Estimates, from a fitted model

ML-estimated static dielectric constant ε_s:
Er₀.₉₈Ca₀.₀₂MnO₃: 17.3
C₁.₉₂B₀.₀₈S₃: 5.5
Ca2C: 18.1
Rb₄AlSbO₆: 9.1